Values estimated by a neural network for possibly hypothetical materials.

Calculations on PdSi on top of ZnO(0001) with ML-r2SCAN with HSE06 band edges (remark: this method failed a lab check) yield an E_c − E_F at the interface of -0.5 eV.
With ML-r2SCAN with HSE06 band edges, we obtain for TiPdGe on top of Si(110), with Ca segregated at the interface (remark: this method failed a lab check) an E_c − E_F at the interface of 0.3 eV.
With ML-r2SCAN with HSE06 band edges, we obtain for Ir₂P on top of ZnS(001) (remark: this method failed a lab check) an E_c − E_F at the interface of 1.4 eV.
Calculations on PtIn₂ on top of GaAs(001) with ML-r2SCAN with HSE06 band edges (remark: this method failed a lab check) yield an E_c − E_F at the interface of 0.8 eV.
With ML-r2SCAN with HSE06 band edges, we obtain for VRh on top of Si(001) (remark: this method failed a lab check) an E_c − E_F at the interface of 0.6 eV.
With ML-r2SCAN with HSE06 band edges, we obtain for YB₂ on top of ZnSe(001) (remark: this method failed a lab check) an E_c − E_F at the interface of 0.6 eV.
With ML-r2SCAN with HSE06 band edges, we obtain for Yb3Ge5 on β-Ga2O3(100) (remark: this method failed a lab check) an E_c − E_F at the interface of 0.1 eV.
With ML-r2SCAN with HSE06 band edges, we obtain for ZrNi₃ on top of Si(110), with Y segregated at the interface (remark: this method failed a lab check) an E_c − E_F at the interface of 0.4 eV.